Approximate values: calculated results with some random noise added.

Within the approximate HSE approximation, the binding energy E_b (> 0 is attractive) for neutral pair from neutral constituents for a defect pair of N at the C position and As at the Si position in 4H-SiC (P6_3mc, hexagonal) takes the value 1.23 eV.
The predicted E_rel (lowest found at r = 4.34 Å, q = 0, zero at the nearest pair) for F on O's site next to Y on Hf's site in HfO2 (Pca21), using approximate r²SCAN, is -0.10 eV.
For the Zr–vacancy pair moving on the Ag sublattice in Ag, the approximate r²SCAN diffusivity activation energy E_A is 1.11 eV.
We consider the Zr–vacancy pair moving on the Ni sublattice in Ni, for which the approximate r²SCAN E_f^vac is 1.59 eV.
Here the E_rel (lowest found at r = 4.56 Å, q = -4, zero at the nearest pair) for Ca on Zr's site next to Ca on Zr's site in monoclinic ZrO2 (P21/c) is given by approximate r²SCAN as about -0.42 eV.
If approximate HSE is used for a defect pair of the O self-interstitial and the O self-interstitial in ordered Hf0.5Zr0.5O2 (Pc, monoclinic, alloy in an ordered configuration) (remark: the host may rearrange around O_i–O_i(+4); O_i–O_i(+4) may not be converged), the resulting metastable (4+/3+) defect level below the bottom of the conduction band is 4.59 eV.
Applied to Cr migration by the vacancy mechanism in Pt (Fm-3m, fcc, on Pt's site, paired with a vacancy of Pt) (remark: In r2SCAN the guest polarises the host, so that the supercell has 14 Bohr magnetons at the lowest form, and 8 at the saddle), approximate r²SCAN gives the diffusivity activation energy E_A as about 1.59 eV.
System: a defect pair of Ge at the Y position and Ca at the Y position in bixbyite Y2O3; functional: approximate HSE; (0/2-) defect level above the top of the valence band: 3.63 eV.
We consider the As–vacancy pair moving on the Si sublattice in SiC (F-43m, cubic, 3C, singly positive) (remark: In r2SCAN the search met a form with two or more host atoms on other elements' sites, 2.7 eV under the path's top; The program warned of excitonic_instability at the lowest form or on the highest hop, so an electronic state may not be the lowest; At the highest saddle the closed shell isn't the lowest electronic state; If the spin changes on the way, to 2 unpaired electrons, the barrier in r2SCAN could be as low as 5.59 eV; If the spin changes on the way, to 2 unpaired electrons, the barrier in HSE06 could be as low as 6.25 eV), for which the approximate HSE highest saddle-point energy for solute jumps is about 6.82 eV.
Turning to P-6m2 WC(10-10) on P4/mmm MnAl(101), the approximate r²SCAN+rVV10 W_sep amounts to 4.1 J/m^2.
Applied to a MoS2/MgPSe3 heterobilayer, approximate r²SCAN+rVV10 with HSE06 band edges gives the band offset CBM(MoS2) − CBM(MgPSe3) as about -0.1 eV.
